Rough figures, taken from calculations and perturbed at random.

Q: What is the approximate HSE06+SOC change in electron Schottky barrier height for P_Si at the a-Zr₀.₅₀Si₀.₅₀/Si contact (plane 1, site 1, 4 Si neighbours, sample 3)? A: about -0.2 eV.
At the approximate HSE06 level, the (+/−) thermodynamic transition level below the conduction band edge for the complex formed by interstitial H and an O self-interstitial (Hᵢ–Oᵢ) in cubic Y₂O₃ (Ia3̄) is 4.0 eV.
Based on approximate r2SCAN+rVV10 with HSE06 band edges, the conduction band discontinuity ΔE_c (positive if higher in ZnPS₃) for ZnPS3 on In2Se3-oct is estimated at about 2.00 eV.
Turning to the complex formed by a substitutional Ge atom and a substitutional N atom (Ge_C–N_C) in C (Fd3̄m), the approximate HSE06 binding energy of the complex (positive means attraction) for neutral defects amounts to 1.15 eV.
With the approximate r2SCAN with HSE06 band edges functional, the φ_Bp for largely disordered PbRh on amorphous ZrO2 with 4.5 O/nm² between them (remark: a learned potential made the glass; doubtful) works out to about 2.3 eV.
Property: binding energy of the complex (positive means attraction) for neutral defects; system: the complex formed by Be on the Ga site and interstitial H (Be_Ga–Hᵢ) in zinc blende GaAs; approximate HSE06 value: about 1.8 eV.
For the complex formed by Sc on the Hf site and Ti on the Hf site (Sc_Hf–Ti_Hf) in Hf1 O4 Zr1 (Pc, ordered alloy structure), approximate r2SCAN gives the binding energy of the complex (positive means attraction) for Sc_Hf′ + Ti_Hf′′ -> (Sc_Hf–Ti_Hf)′′′ as about -0.5 eV.
